Estimates, from a fitted model

The tabulated ML-estimated rigidity modulus of ZrBr3.13Cl0.1 is 7.3 GPa.
The tabulated ML-estimated rigidity modulus of LaPr2LuIn6S15 is 28.9 GPa.